formula; symmetry; system; method; remark; result
Pd; P6₃/mmc; (0001) surface; ML-RPBE; -; ΔE_ads(OH) at the RPBE level 0.8 eV
SrHg (100)/SiGe (110) stack; -; -; ML-r²SCAN+rVV10 with HSE06 band edges; this method failed a lab check; Φ_Bn 0.8 eV
scheelite-structured HfGeO₄ (001)/Pd (111) interface; -; -; ML-r²SCAN+rVV10 with HSE06 band edges; -; Φ_Bn 2.3 eV
YS on diamond(110); -; -; ML-DFT (r2SCAN); -; interfacial energy 4.0 J/m2
Th₃SeS₂; I4/mmm; -; ML-DFT (r2SCAN); -; bulk modulus B_0 113 GPa
Th4AuSb2As; P4/mmm; (113) surface; ML-r²SCAN+rVV10; -; workfunction 3.5 eV
Sn₂K₂O₃; Pnma; (100) surface; ML-DFT (r2SCAN); -; valence band maximum below the vacuum level 4.0 eV
VS₄ (111̄)/Sr₂In₂O₅ (100), coincidence cell 2; -; -; ML-r²SCAN+rVV10; this method failed a lab check; work of separation 1.2 J/m2